Y3Co2Ag [P4/mmm, #123] by ML-r2SCAN → unscreened plasma frequency 3.53 eV